Estimated by a model fitted to DFT

crystal	theory	remark	separation work [J/m²]
P6/mmm AlB2(0001) on R-3c LaAlO3(10-14)	estimated r2SCAN+rVV10	this method failed a lab check: work of separation	1.71
W2C (111) [Pbcn]/In (001) [I4/mmm] interface	estimated r2SCAN+rVV10	-	2.76
ZnSe (110) [F-43m]/Pr2O3 (110) [Ia-3] interface	estimated r2SCAN+rVV10	-	1.2
CoGa (110) [Pm-3m]/Pd (111) [Fm-3m] interface	estimated r2SCAN+rVV10	-	3.75